All results below come from a machine-learned surrogate that estimates what the named method would give; none is a calculation or measurement. Some random noise has been added.

The surrogate HSE06 hybrid DFT result for the complex binding energy for neutral pair from neutral constituents (isolated defects minus complex) of the vacancy-tin pair (V(Te)–Sn(Zn)) in cubic ZnTe is 2.1 eV.
For a vacancy of Se next to N on Se's site in zinc-blende ZnSe (F-43m), the pair binding energy (> 0 is attractive) for neutral defects at the surrogate HSE06 hybrid DFT level of theory is about 2.5 eV.
Within the surrogate HSE06 hybrid DFT approximation, the pair binding energy for neutral pair from neutral constituents (positive = bound) for the (Na_i + Zn_Sn) complex in α-tin monoxide (No. 129) takes the value about 1.00 eV.
Note that the surrogate HSE06 hybrid DFT binding energy (positive if they attract) (between neutral defects) for the (Alᵢ + Ag(Mo)) complex in 2H-molybdenum disulfide is 2.1 eV.
Within surrogate HSE06 hybrid DFT, the binding energy Eb (neutral defects, positive means attraction) for a nearest-neighbor F(N)–Re(Ga) pair in wurtzite gallium mononitride comes to 0.47 eV.
Density functional theory with surrogate HSE06 hybrid DFT puts the E_b (neutral defects, energy cost of separating the pair) for Si on F's site next to interstitial Au in CaF2 (Fm-3m) at 2.23 eV.
This section concerns the Pd-N pair (Pd_{i}–N_{i}) in alpha-aluminum oxide, whose binding energy (positive if they attract) (between neutral defects) in surrogate HSE06 hybrid DFT is about 5.4 eV.
Applied to the Fe interstitial complexed with H replacing Te in CdTe (cadmium telluride), surrogate HSE06 hybrid DFT gives the binding energy of the complex (positive if bound) for neutral defects as 2.02 eV.
For an As-for-O substitution complexed with a vanadium-for-Si substitution in sinoite (Si2N2O), the surrogate HSE06 hybrid DFT binding energy (neutral pair from neutral constituents, positive if bound) is about 4.1 eV.
The surrogate HSE06 hybrid DFT value of the binding energy (positive if they attract) (between neutral defects) for the Bi–Fe complex (Bi_O–Fe_i) in bixbyite indium(III) oxide (Ia-3) is 0.7 eV.
Based on surrogate HSE06 hybrid DFT, the pairing energy (positive means attraction) for neutral pair from neutral constituents for a nearest-neighbor C$_{\mathrm{i}}$–Cu$_{\mathrm{i}}$ pair in GaSb-I is estimated at 1.6 eV.
Here the E_bind for neutral defects (energy cost of separating the pair) for a nearest-neighbor V_O–Mo_i pair in beta-Ga2O3 is given by surrogate HSE06 hybrid DFT as 2.01 eV.
